# Predictions of a model fitted to DFT for materials that may not exist (not first-principles results)

SiGe2SbTe3 (#36) by ML-r2SCAN+rVV10 => bulk elastic modulus 28.0 GPa
NaLiCaCl4 (Imma) by ML-r2SCAN+rVV10 => m_e* 0.61 m₀
CoGeOSe (Pca21), (012) surface by ML-RPBE => RPBE-calculated hydrogen adsorption energy ΔE_H* 0.04 eV
ω-titanium, Mg at infinite dilution by ML-DFT-r2SCAN => E_sol relative to the pure solute element 0.72 eV